Surrogate-model predictions

Q: What does surrogate HSE06 give for the nearest-neighbour pair of an extra Mn atom between lattice sites and Bi at a site normally held by Ge in zinc-blende SiGe (an ordered alloy)?
A: The energy lowering upon pairing, Bi_Ge(+1) + Mn_i(+1) → Bi_Ge–Mn_i(+2) is -0.15 eV.

Task: estimate the ML-predicted r2SCAN result for Mo interstitial in charge state +4 in InP (space group F-43m) (zinc-blende).
Answer: migration barrier 1.84 eV

Q: What does ML-estimated HSE06 give for carbon in place of one hafnium atom next to sulfur at an oxygen site in monoclinic HfO2 (remark: shallow levels aren't counted)?
A: The transition level for +6/+4 relative to the VBM is 0.84 eV.

Q: What does surrogate HSE06 give for a single Mn interstitial and Sc substituting for B side by side in cubic BAs (remark: shallow levels aren't counted)?
A: The +1/0 thermodynamic level (from VBM) is 1.32 eV.

Task: estimate the ML-predicted HSE06 result for Fe on Ti's site next to interstitial K in antiferrodistortive SrTiO3.
Answer: binding energy of the complex formed via Fe_Ti(+1) + K_i(+1) → Fe_Ti–K_i(+2) 0.06 eV

Task: estimate the ML-HSE06 result for a vacancy of Zr next to interstitial K in monoclinic ZrO2 (remark: shallow levels aren't counted).
Answer: transition level above valence band (-1/-3) 1.88 eV

Task: estimate the estimated HSE06 result for one N atom in an interstitial position next to one Se atom in place of a host N atom in wurtzite AlN (remark: shallow levels aren't counted).
Answer: transition level above valence band (+3/+2) 0.3 eV

Q: What does estimated r2SCAN give for the interstitial W atom in charge state +6 in Sc2O3 (space group Ia-3) (bixbyite)?
A: The activation energy for migration is 2.51 eV.